Estimates from a network trained on simulations for real and hypothetical materials (not simulated directly)

1. PbZr0.75Sn0.25O3/SrSnO3 on Ca0.5Pb0.5Zr0.5Ge0.5O3(001): an ML model of a dielectric-dependent hybrid+SOC (remark: this method failed a lab check) electron barrier from the first layer into the second -0.17 eV